{"formula": "Fm-3m Rh(100) on Pnma SrTa2O6(100)", "xc": "ML-r2SCAN+rVV10 with HSE06 band edges", "remark": "this method failed a lab check", "n-type SBH [eV]": 0.87}